Estimates, from a fitted model

# ML-estimated lattice constant a [ångströms]
hexagonal Tl$_6$SrTe$_4$ [P6$_3$mc] = 8.60
V2Te3Se2 [I-4c2] = 7.54
Ba0.92Ni4Sb3.8Sn8.2 [Im-3] = 8.42
hexagonal Y$_{0.3}$Mg$_{0.7}$Rh$_4$B [P6/mmm] = 7.51
hexagonal Y$_{16}$Cu$_3$Al$_{10}$ [P-62m] = 9.47
hexagonal CdRh$_3$ [P6$_3$/mmc] = 3.698
hexagonal Os$_{0.4}$Pt$_{0.6}$ [P6$_3$/mmc] = 2.916
hexagonal La$_3$GeAgTe$_7$ [P6$_3$] = 11.26
cubic TmTeNi [F-43m] = 5.979
rhombohedral Ca$_{0.05}$Cd$_{0.95}$CO$_3$ [R-3c] = 5.108
cubic GdCo [Pm-3m] = 3.534
cubic AlTaPt [F-43m] = 5.921
hexagonal LiSiPt$_3$ [P-62m] = 7.27
tetragonal Cs$_3$SnF$_7$ [P4/mbm] = 9.06
trigonal Zn$_5$Pb$_3$V$_2$O$_{16}$ [P-3m1] = 6.57
H5Ge3 [I4/mcm] = 7.20
cubic Sr$_{3.35}$Ce$_{0.66}$Bi$_{2.55}$Si$_{0.45}$ [I-43d] = 11.07
tetragonal Rh$_5$CdGe [P4/mmm] = 3.820
Li0.95Mn0.0245Fe0.0005TaO3 [R3c] = 5.170
hexagonal Gd$_6$Nb$_4$Al$_{43}$ [P6$_3$/mcm] = 10.06
hexagonal Sr$_6$ZrN$_5$ [P6$_3$/mcm] = 8.35
tetragonal V$_{0.67}$Mo$_{0.33}$O$_2$ [P4$_2$/mnm] = 4.433
hexagonal PrCuSn [P6$_3$mc] = 4.525
LaPd4Sb12 [Im-3] = 9.62
Ba3Al2Mn3O12 [Ia-3d] = 9.22
NdTeClO3 [P4/nmm] = 6.35
Lu2SnIr [P63/mmc] = 6.016
rhombohedral RbPdF$_6$ [R-3] = 7.71
ZnCoF6 [R-3] = 4.890
tetragonal Ti$_2$PdSb$_3$ [P-4m2] = 4.106
cubic Co$_3$Eu$_3$Sb$_4$ [I-43d] = 7.18
hexagonal Ho$_3$Au$_3$Ga$_2$Ge [P-62m] = 7.38